# ML estimates for materials that may not exist (not simulated directly)

an ML model of the study of adsorption in HSE06 (starting from r²SCAN's structures) gives the (100) facet of Mg6SiO8 (Fm-3m) an adsorption energy of NH3 by HSE06 of -1.05 eV.
ML-r²SCAN+rVV10 predicts that ZnZr6Te5S18 (P-1) has a bulk modulus of 29.4 GPa.
ML-r²SCAN+rVV10 gives the (311) facet of SbGa2 (C2/m) a surface energy of 0.56 J/m2.
ML-r²SCANh gives Al2GeTe (I-42d) a static permittivity of 11.8.
ML-r2SCAN meta-GGA gives Al4GaLiS8 (P-42m) an electronic permittivity of 4.56.
ML-r²SCAN+U+rVV10 gives KTi2Cl9 (P-3) a shear modulus of 8.5 GPa.
ML-r2SCAN meta-GGA gives the (001) facet of ScSrBO4 (P2_1/m) (from the bulk band edges) an ionization energy of 4.05 eV.
ML-r2SCAN meta-GGA predicts that RhPaSi (F-43m) has a shear modulus of 33.6 GPa.
ML-r²SCAN+rVV10 with HSE06 band edges gives Pd(001) on Li2O(111) (antifluorite structure) an electron barrier of 4.75 eV.
ML-r2SCAN meta-GGA gives Y3Rh2PdIn3 (P-62m) an estimated band gap of 0.00 eV.
ML-HSE06 hybrid DFT predicts that amorphous Ge39Al10Se31Te20 (remark: a learned potential made the glass) has an estimated gap without tail states of 1.70 eV.
ML-r²SCAN+rVV10 with HSE06 band edges predicts that hydrogen in an interstitial position in Cu2WS4 (copper tungsten sulfide) (I-42m) (remark: further charges may be stable) has a transition level above valence band (+1/0) of 1.23 eV.
ML-r²SCAN+rVV10 with HSE06 band edges gives MgSiAs2(110) covered by TaS2(0001), coincidence cell 3 (remark: this method failed a lab check) an electron barrier of 1.15 eV.
ML-r²SCAN+rVV10 gives PbSr3Te4 (P2/c) a bulk modulus of 37.5 GPa.
ML-r2SCAN meta-GGA predicts that Cu2PtSr (Amm2) has an estimated band gap of 0.00 eV.
ML-r²SCAN+rVV10 gives ZnAl3Mg2La9O21 (P6_3) an estimated band gap of 4.31 eV.